Estimated by a model fitted to DFT

formula & functional & remark & W_sep [J m⁻²] \\
\hline
cubic CdSe (100)/δ-ZnCl2 (010) junction & ML-estimated r²SCAN+rVV10 & - & 0.75 \\
Fm-3m K2Se(110) on P4/nmm BiOF(001) & ML-estimated r²SCAN+rVV10 & - & 0.45 \\
hexagonal Ti (10-11)/orthorhombic BaTiO3 (100) junction & ML-estimated r²SCAN+rVV10 & this method failed a lab check: work of separation & 3.46 \\
Fm-3m CoSi2(111) on R-3m Bi(0001) & ML-estimated r²SCAN+rVV10 & - & 0.83 \\
cubic Rb2O (100)/kesterite Cu2ZnSnS4 (100) junction & ML-estimated r²SCAN+rVV10 & - & 0.66 \\
I4/m Ti5Se4(100) on P63/mmc InSe(0001) & ML-estimated r²SCAN+rVV10 & this method failed a lab check: work of separation & 0.29 \\
P42/mnm IrO2(101) on R-3m Ti5Al2C3(0001) & ML-estimated r²SCAN+rVV10 & - & 6.46 \\
hexagonal Cr2AlC (10-10)/cubic ScSb (100) junction & ML-estimated r²SCAN+rVV10 & - & 1.24 \\